The following values are all machine-learning estimates of the named functional's results, rather than calculations or measurements. Some random noise has been added.

At the estimated r2SCAN level, the relaxed separation work for a film of W (110) on baddeleyite-structured HfO2 (-111) with sulfur impurities at 6.9e14 cm⁻² at the interface (remark: not checked against measurements) is about 0.1 J/m2.
With estimated HSE06, the binding energy of the complex for neutral pair from neutral constituents (positive if bound) for Te(Se)-Si(Zn) in SeZn is 0.8 eV.
In this work, the association energy for neutral defects (positive = bound) for a Cu_i-Na_i pair in zinc-blende SiGe (long-range-ordered alloy) at the estimated HSE06 level is about 0.9 eV.
With the estimated r2SCAN functional, the solute segregation energy (energy with the dopant at its preferred interface site less that with it in the semiconductor) for titanium at an interstitial site at an interface site in the VSi2/Ge (110) stack (remark: an idealized interface) works out to -3.63 eV.
Based on estimated r²SCAN+rVV10, the relaxed interfacial work of separation for a film of In (101) on N-terminated tungsten carbide-structured TaN (0001) with 9.0e14 atoms/cm² of fluorine at the interface (remark: this method has passed no lab check, and failed one on pairs that react) is estimated at 2.1 J/m2.
Q: What is the estimated r2SCAN segregation energy per atom (most stable interface position minus a position inside the semiconductor) for one scandium atom in an interstitial position where Mg (hcp) meets Si (110) (remark: an idealized interface)? A: -1.58 eV.
In estimated HSE06, the binding energy (positive if they attract) (between neutral defects) associated with the (H_Si–Mn_Si) defect complex in zinc-blende Si0.5Ge0.5 (an ordered alloy) is 0.69 eV.
In the case of the Zn (0001)/β-gallia-structured Ga2O3 (100) interface after the addition of 1.2e15 oxygen atoms per square centimetre (remark: not checked against measurements), the relaxed film-substrate work of separation from estimated r2SCAN is 0.5 J/m2.
At the estimated r2SCAN level, the bulk-to-interface transfer energy (dopant energy at the best interface site minus that in the semiconductor) for germanium on a host lattice site at the interface of Si (001) with an overlayer of HfSn (relaxed from COD 2310242) (remark: an idealized interface) is -0.2 eV.
The estimated HSE06 prediction for the association energy (> 0 is attractive) for neutral defects of the C_Ge–Zr_Ge complex in α-germanium is about 1.3 eV.
System: the indium-on-Si substitution at the buried interface of Ti3Pt5 (relaxed from COD 1522192)-covered Si (111) (remark: an idealized interface); functional: estimated r2SCAN; interfacial segregation energy: about -1.3 eV.
Here the interfacial segregation energy for the Pd/Si (001) interface with the chlorine interstitial (remark: an idealized interface) is given by estimated r2SCAN as -1.9 eV.
For the dopant-decorated vacancy SeCV in α-Ge, the full dissociation energy (cost of separating the cluster into a vacancy and individual dopants, all neutral) expected from estimated HSE06 is 2.0 eV.
Within estimated HSE06, the E<sub>bind</sub> (neutral defects, isolated defects minus complex) for Co on Si's site next to Li on Si's site in zinc-blende SiGe (F-43m, an ordered alloy) comes to 0.6 eV.
The estimated HSE06 data give the complex binding energy (neutral defects, energy cost of separating the pair) for Ag on Si's site next to interstitial F in diamond cubic Si (Fd-3m) as about 1.5 eV.
